Approximate values: calculated results with some random noise added.

We consider Fm-3m SnTe(100) on P63mc AlN(10-10), for which the approximate r2SCAN+rVV10 with HSE06 band edges valence offset (film less substrate) is 2.85 eV.
If you need the valence offset (film less substrate) for rhombohedral LiTaO₃(112̄0) covered by rhombohedral LaCuO₂(112̄0), approximate r2SCAN+rVV10 with HSE06 band edges gives 2.2 eV.
According to approximate r2SCAN+rVV10 with HSE06 band edges, the valence offset (film less substrate) for trigonal Te(101̄0) covered by orthorhombic LaOS(201) equals about -0.6 eV.
The approximate r2SCAN+rVV10 with HSE06 band edges prediction for the valence offset (film less substrate) of Pm-3m KMgH3(110) on R-3c GaF3(10-14) is 5.07 eV.
For Ia-3 Mg3P2(100) on I-42m Cu2ZnGeS4(001), approximate r2SCAN+rVV10 with HSE06 band edges gives the valence offset (film less substrate) as about -0.72 eV.
The value we adopt for the approximate r2SCAN+rVV10 with HSE06 band edges valence offset (film less substrate) of cubic BaF₂(111) covered by tetragonal Ga₂AsP(100) [zincblende (110)] is about 5.36 eV.
